TiVGeC (P-6m2) by ML-DFT (r2SCAN) → electron-phonon resistivity at 300 K 24.8 uOhm cm